Properties predicted by machine learning for real and hypothetical materials

compound & symmetry & case & functional & remark & transition level above valence band (+1/0) [eV] \\
\hline
Ca3S2Se & P-3m1, #164 & lanthanum incorporated on the calcium sublattice (LaCa) & ML-r²SCAN with HSE06 band edges & further charges may be stable & 3.05 \\
B2CdHfO6 & R-3, #148 & boron-on-hafnium antisite defect (BHf) & ML-DD-RSH-CAM & further charges may be stable & 1.72 \\
gallium orthoniobate & Cmcm, #63 & germanium incorporated on the gallium sublattice (GeGa) & ML-HSE06 & further charges may be stable & 4.40 \\
MgGeAs2 & I-42d & Co on Ge's site & ML-r²SCAN with HSE06 band edges & further charges may be stable & 0.21 \\
strontium monoaluminate & P2_1/c, #14 & silicon incorporated on the aluminum sublattice (SiAl) & ML-DD-RSH-CAM & further charges may be stable & 7.72 \\
As4BeCdSn2 & I-4, #82 & tin-on-cadmium antisite defect (SnCd) & ML-r²SCAN+rVV10 with HSE06 band edges & further charges may be stable & 0.84 \\
zinc(II) oxalate & P2_1/c, #14 & chlorine incorporated on the oxygen sublattice (ClO) & ML-HSE06 & further charges may be stable & 3.23 \\
K4P4O12·2H2O & P-1 & N on O's site & ML-HSE06 & further charges may be stable & 1.10 \\
Y2O3 & Pnma & Zn on O's site & ML-r²SCAN with HSE06 band edges & further charges may be stable & 3.47 \\
Pr2HfS5 & Pnma & interstitial Pr & ML-HSE06 & further charges may be stable; 4f levels left out & 1.88 \\
CdCu2S2SiTe2 & Fmm2, #42 & indium incorporated on the cadmium sublattice (InCd) & ML-DD-RSH-CAM & further charges may be stable & 0.92 \\
zinc diphosphide & P4_32_12, #96 & sulfur incorporated on the phosphorus sublattice (SP) & ML-HSE06 & further charges may be stable & 1.57 \\